Estimated by a model fitted to DFT

Cmcm ScGe(001) on Pca21 HfO2(100) by ML-r²SCAN+rVV10 (remark: this method failed a lab check: work of separation) => ideal work of separation (W$_{sep}$) 1.73 J m-2
NiMnSb(110)/NdOCl(001) by ML-r²SCAN+rVV10 (remark: this method failed a lab check: work of separation) => ideal work of separation (W$_{sep}$) 0.48 J m-2
CuAl$_2$(110)/MnBi(10$\bar{1}$0) by ML-r²SCAN+rVV10 => ideal work of separation (W$_{sep}$) 1.26 J m-2
ZrPtGe(001)/HfSi(001) by ML-r²SCAN+rVV10 => ideal work of separation (W$_{sep}$) 3.34 J m-2
rhombohedral LaAlO$_3$(11$\bar{2}$0)/SrO(100) by ML-r²SCAN+rVV10 => ideal work of separation (W$_{sep}$) 0.85 J m-2
MgAu(100)/LaOCl(001) by ML-r²SCAN+rVV10 (remark: this method failed a lab check: work of separation) => ideal work of separation (W$_{sep}$) 0.39 J m-2
YCo$_5$(0001)/Bi$_2$Te$_3$(0001) by ML-r²SCAN+rVV10 (remark: this method failed a lab check: work of separation) => ideal work of separation (W$_{sep}$) 1.54 J m-2
Pd$_2$B(110)/Co$_2$MnSi(110) by ML-r²SCAN+rVV10 => ideal work of separation (W$_{sep}$) 3 J m-2
Fm-3m Rb2O(110) on P-3m1 SnSe2(0001) by ML-r²SCAN+rVV10 => ideal work of separation (W$_{sep}$) 0.59 J m-2
Mo(100)/rhombohedral GeTe(11$\bar{2}$0) by ML-r²SCAN+rVV10 (remark: this method failed a lab check: work of separation) => ideal work of separation (W$_{sep}$) 3.24 J m-2
WC(11$\bar{2}$0)/cubic CdSe(111)A by ML-r²SCAN+rVV10 (remark: this method failed a lab check: work of separation) => ideal work of separation (W$_{sep}$) 1.43 J m-2
Zn(0001)/Li$_3$PO$_4$(110) by ML-r²SCAN+rVV10 (remark: this method failed a lab check: a work of adhesion's change between two substrates) => separation work 0.39 J m-2
Co(0001) on Na2O(110) (antifluorite structure) by ML-r²SCAN+rVV10 (remark: this method failed a lab check: a work of adhesion's change between two substrates) => separation work 1.22 J m-2
TaB$_2$(0001)/cubic CdS(111)A by ML-r²SCAN+rVV10 (remark: this method failed a lab check: work of separation) => ideal work of separation (W$_{sep}$) 2.44 J m-2
In(110)/LiC(101) by ML-r²SCAN+rVV10 (remark: this method failed a lab check: work of separation) => ideal work of separation (W$_{sep}$) 0.36 J m-2
fcc Co(111)/PtS(110) by ML-r²SCAN+rVV10 (remark: this method failed a lab check: work of separation) => ideal work of separation (W$_{sep}$) 2.5 J m-2